Estimated by a model fitted to DFT

Re on Hf's site next to interstitial Ni in monoclinic HfO2 was studied in ML-predicted HSE06 (remark: shallow levels aren't counted), where its +1/0 thermodynamic level (from VBM) equals 3.63 eV.
Within surrogate HSE06, the As_In-Ge_Ga complex in InGaZnO4 (space group P2/m) (an ordered alloy) (remark: shallow levels aren't counted) is found to have a ε(+3/+1) referenced to the valence band edge of 2.21 eV.
Vanadium (V, which isn't a vacancy) on C's site next to a vacancy of Si in 3C-SiC (space group F-43m) was studied in surrogate DFT-HSE06, where its pair binding energy (vanadium$_{\mathrm{C}}^{•}$ + V$_{\mathrm{Si}}^{×}$ → (vanadium$_{\mathrm{C}}$–V$_{\mathrm{Si}}$)$^{•}$, isolated defects minus complex) equals 3.63 eV.
Zr on interstitial sites in the +4 charge state in zinc-blende ZnTe was studied in ML-predicted r2SCAN, where its migration barrier equals 1.74 eV.
Mg substituting for Ge adjacent to the As_Ge substitutional defect in germanium was studied in ML-HSE06, where its binding energy at E_F = the valence band's top equals 1.02 eV.
Within ML-HSE06, one Cl atom in place of a host S atom paired with substitutional Sr on the Mo site at nearest-neighbour distance in bulk 2H-MoS2 is found to have a binding energy (positive if they attract) (Cl_S(+1) + Sr_Mo(-1) → Cl_S–Sr_Mo(0)) of 1.23 eV.
Within ML-r2SCAN, mobile interstitial Sn carrying total charge 0 in zinc-blende GaP is found to have a migration barrier of 0.86 eV.
The +1 state of interstitial F atoms in GaN (wurtzite) was studied in estimated r2SCAN, where its migration energy equals 1.78 eV.
Within ML-predicted r2SCAN, vacancy-mediated Pt_Ni (V_Ni partner) in Ni (space group Fm-3m) (fcc) is found to have a hopping barrier for long-range diffusion of 1.44 eV.
Diffusing Cr interstitials in the +4 charge state in GeO2 (α-quartz) was studied in ML-predicted r2SCAN, where its migration barrier equals 1.04 eV.
Interstitial Na next to interstitial O in diamond cubic Si was studied in ML-HSE06, where its binding energy associated with Na_i(+1) + O_i(0) → Na_i–O_i(+1) equals 0.35 eV.
A nearest-neighbor pair of a H interstitial and Ag in place of one Al atom in α-Al2O3 (space group R-3c) was studied in ML-HSE06, where its defect-pair binding energy for Ag_Al(-1) + H_i(+1) → Ag_Al–H_i(0) equals 1.17 eV.
A complex of the La monovacancy and Li at an interstitial site at nearest-neighbour separation in rhombohedral perovskite LaAlO3 was studied in ML-HSE06, where its defect-pair binding energy for v_La(-1) + Li_i(+1) → v_La–Li_i(0) equals 1.82 eV.
Fe at a site normally held by Al as a nearest neighbour of the Mn_Al substitutional defect in wurtzite AlN (space group P63mc) was studied in ML-HSE06, where its binding energy (positive if they attract) (Fe_Al(0) + Mn_Al(+1) → Fe_Al–Mn_Al(+1)) equals 0.22 eV.
Ba on Ga's site next to C on O's site in β-Ga2O3 (space group C2/m) was studied in surrogate HSE06, where its binding energy of the +3 complex equals 2.22 eV.
One P atom in place of a host O atom and interstitial F on neighbouring sites in rutile TiO2 was studied in ML-HSE06, where its binding energy with pair and constituents neutral equals 2.21 eV.
The +1 state of K interstitial in SnO2 (rutile) was studied in surrogate r2SCAN, where its migration barrier equals 0.5 eV.
A single P atom replacing Zr immediately neighbouring I substituting for O in Hf0.5Zr0.5O2 in hafnia's polar orthorhombic form, with Hf and Zr in alternate (001) planes was studied in ML-estimated HSE06, where its fixed-charge binding energy (q = +6) equals 1.18 eV.
An extra, interstitial Cu atom next to a Na atom at an interstitial site in zinc-blende InP was studied in ML-predicted HSE06, where its binding energy with pair and constituents neutral equals -0.19 eV.
Nb at a site normally held by Ca next to Te substituting for F in fluorite CaF2 was studied in ML-predicted HSE06, where its charge-neutral pair binding energy equals 4.62 eV.
Within ML-predicted HSE06, Hf on Zn's site next to interstitial Zn in wurtzite ZnO (space group P63mc) is found to have a charge-conserving binding energy for Hf_Zn(+2) + Zn_i(+2) + 2 e⁻ → Hf_Zn–Zn_i(+2) of -0.7 eV.
A complex of indium on the zirconium site and a fluorine interstitial in monoclinic ZrO2 was studied in surrogate HSE06, where its binding energy (attraction positive) for In_Zr(-1) + F_i(-1) → In_Zr–F_i(-2) equals -0.02 eV.
Within estimated HSE06, Y in place of one Ga atom next to a Cl interstitial in cubic GaAs (remark: shallow levels aren't counted) is found to have a E(+1/-1) − E_VBM of 0.71 eV.
Within ML-predicted HSE06, the Ta_In substitutional defect directly beside the Mo-on-In substitution in bixbyite In2O3 is found to have a neutral binding energy of -0.57 eV.
A tin substitutional on silicon neighboring the vanadium interstitial in α-quartz SiO2 (space group P3221) was studied in ML-estimated HSE06 hybrid DFT, where its binding energy (positive if they attract) (Fermi level at the conduction band's bottom) equals 0.81 eV.
Interstitial Fe adjacent to an interstitial Mn atom in beta-Si3N4 was studied in ML-predicted HSE06 (remark: shallow levels aren't counted), where its -1/-2 ionization level above the VBM equals 5.56 eV.
Within estimated HSE06, O_C bound to a nearest-neighbour C vacancy, q = -2 in C (space group Fd-3m) (diamond-cubic) is found to have a migration enthalpy of 6.4 eV.
Within ML-estimated HSE06, the +3 state of interstitial Sb atoms in Sc2O3 (space group Ia-3) (bixbyite) is found to have a migration energy of 1.84 eV.
Within estimated HSE06, the 0 state of Ge interstitial in zinc-blende CdTe is found to have a migration enthalpy of 0.58 eV.
Within ML-predicted HSE06, substitutional Sn on the W site and La at a site normally held by W side by side in bulk 2H-WS2 (remark: shallow levels aren't counted) is found to have a ε(0/-1) − E_V of 0.22 eV.
Tin at a germanium site paired with a carbon atom at an interstitial site in SiGe, ordered as zinc blende (the real alloy is random) was studied in surrogate HSE06 (remark: shallow levels aren't counted), where its transition level for +1/0 relative to the VBM equals 0.15 eV.
Y(i) with charge +3 in tetragonal SrTiO3 was studied in estimated HSE06, where its activation energy for migration equals 1.88 eV.